Ga4GeSb2Te in I-42m was studied in ML-r²SCAN+rVV10 and r²SCAN, where its peak electromechanical coupling k² of the shear thickness mode equals 1.6 %.
Within ML-r²SCAN+rVV10 and r²SCAN, SrZnPbSe4 in Ama2 is found to have a peak electromechanical coupling k² of the shear thickness mode of 1.2 %.
Within ML-r2SCAN meta-GGA, cubic Bi5Pr3O12 in I-43m is found to have a peak electromechanical coupling k² of the shear thickness mode of 0.3 %.
Within ML-r2SCAN meta-GGA, MgAl2GeN4 in I-42m is found to have a peak electromechanical coupling k² of the shear thickness mode of 2.5 %.